Estimated by a model fitted to DFT

ML-estimated HSE06 run on 3C-SiC, complex of Mn substituting for C and Ti on the C sublattice at nearest-neighbour separation finished: charge-neutral pair binding energy = 0.42 eV
ML-estimated HSE06 run on Hf0.5Zr0.5O2 in hafnia's polar orthorhombic form, with Hf and Zr in alternate (001) planes, nearest-neighbor pair of tantalum substituting for hafnium and cadmium replacing a zirconium atom finished: association energy for Cd_Zr(-2) + Ta_Hf(-3) → Cd_Zr–Ta_Hf(-5) = -0.54 eV
surrogate HSE06 run on monoclinic HfO2, F_O-I_O pair finished: complex binding energy for total charge +4 = -0.25 eV
surrogate HSE06 run on silicon, Mn_i-Mn_i pair finished: binding energy (positive if they attract) (between neutral defects) = 1.13 eV
surrogate HSE06 run on wurtzite AlN, Si on N's site next to interstitial Cr finished: fixed-charge binding energy for Si_N(+2) + Cr_i(+2) → Si_N–Cr_i(+4) = -0.03 eV
ML-predicted HSE06 run on bixbyite In2O3, 1NN complex of one K atom in place of a host In atom with the Ba-on-In substitution finished: neutral binding energy = 1.16 eV
estimated HSE06 run on wurtzite GaN, complex of Ge replacing a Ga atom and a W_Ga substitution finished: binding energy of the complex formed via Ge_Ga(+1) + W_Ga(+2) → Ge_Ga–W_Ga(+3) = -0.89 eV
ML-estimated HSE06 run on β-Ga2O3 [C2/m], substitutional beryllium on the gallium sublattice next to a chromium interstitial finished: complex binding energy for total charge 0 = 1 eV
ML-HSE06 run on bixbyite Y2O3, C_Y substitution paired with a La_Y substitution finished: binding energy (positive if they attract) (C_Y(-4) + La_Y(0) → C_Y–La_Y(-4)) = 0.62 eV
ML-predicted HSE06 run on SiGe, ordered as zinc blende (the real alloy is random), complex of one Mn atom in an interstitial position and Bi occupying one Ge site at nearest-neighbour separation finished: binding energy for all-neutral constituents = 0.31 eV